Compound & Space group & System & Theory & Remark & Result \\
\hline
Al2La8LuS24Sc5 & P-1, #2 & - & ML-r²SCAN & - & bulk modulus B 69 GPa \\
PaPu2Rb3Se6 & C2/m, #12 & (10-1) slab & ML-r²SCAN & - & γ_surf 0.33 J/m2 \\
amorphous Zn91Ge9 oxide & - & - & ML-r²SCAN+rVV10 & a learned potential made the glass & density (d) 5.40 g/cm³ \\
N-ended TaN(10−12) (tungsten carbide structure)–Pt(111) interface & - & - & ML-r²SCAN+rVV10 & this method failed a lab check & W_sep 2.34 J/m2 \\
BaGe0.5Ti0.5O3/K0.5Na0.5Ta0.25Nb0.75O3 on PbTiO3(001) & - & - & an ML model of a dielectric-dependent hybrid + spin-orbit coupling & this method failed a lab check & valence-band offset (BaTi0.5Ge0.5O3 minus K0.5Na0.5Ta0.25Nb0.75O3) 0.14 eV \\
amorphous Zr-Sr-O (cation ratio Zr:Sr = 68:32) & - & - & ML-r²SCAN & a learned potential made the glass & dielectric constant κ (static) 19.1 \\
cupric phosphate (Cu3(PO4)2) & P-1, #2 & (100) slab, from the bulk band edges & ML-r²SCAN & - & IP 6.80 eV \\
germanium(IV) sulfide (GeS2) & P2_1/c, #14 & Sb atom occupying a Ge lattice site & ML-r²SCAN+rVV10 with HSE06 band edges & further charges may be stable & ε(+/0) − Ev 1.70 eV \\
HgMg14O16Zn & P4/mmm, #123 & neutral vacant O site, O-rich regime & ML-r²SCAN & - & E_f 3.56 eV \\
yttrium vanadate (YVO4) & P2_1/c, #14 & H in an interstitial position & an ML model of the study of a defect (r²SCAN+rVV10, against HSE06's band edges) & further charges may be stable & ΔHf of the defect at EF = E_VBM + Eg/2 in its most favorable growth limit 0.11 eV \\
amorphous SiO2/HfO2 with a mixed-oxide dipole layer (75% Dy, 25% B) & - & - & ML-r²SCAN & a learned potential made the glass; this method failed a lab check; the HfO2 is largely crystalline & shift in threshold voltage -0.310 V \\
ZnCoF6 & R-3 & (10-17) surface, from the bulk band edges & ML-r²SCAN+U & - & IP 10.07 eV \\